copper magnesium titanium oxide CuMgTi2O6 [C2/m] by ML-DFT (r2SCAN) -> electronic permittivity 4.93
lanthanum platinum nitride LaPtN3 [P1] by ML-hybrid DFT (HSE06) -> electronic permittivity 10.6
barium yttrium scandium oxide BaYScO4 [Pnma] by ML-DFT (r2SCAN) -> electronic permittivity by r2SCAN 4.20
Mg2TeSe [C2/c] by ML-HSEsol -> electronic permittivity 6.15
Ba3InGa3P2O14 [P-1] by ML-hybrid DFT (HSE06) -> electronic permittivity 2.99
Ca2CdTeO6 [P2_1/c] by ML-DFT (r2SCAN) -> electronic permittivity by r2SCAN 3.82
magnesium boride MgB4 [Pnma] by ML-DFT (r2SCAN) -> electronic permittivity 10.9
indium chromium oxide InCrO2 [R3] by ML-DFT (r2SCAN) -> electronic permittivity 9.5
BaSi(AsO4)2 [C2/m] by ML-DFT (r2SCAN) -> electronic permittivity 3.00
CaPd(YO3)2 [R-3] by ML-hybrid DFT (HSE06) -> electronic permittivity 4.53
cesium bismuth oxide Cs4Bi2O5 [Cm] by ML-r2SCAN and r2SCAN+rVV10 -> electronic permittivity 3.39
MgCN2 [P6_3/mmc] by ML-hybrid DFT (HSE06) -> electronic permittivity 3.13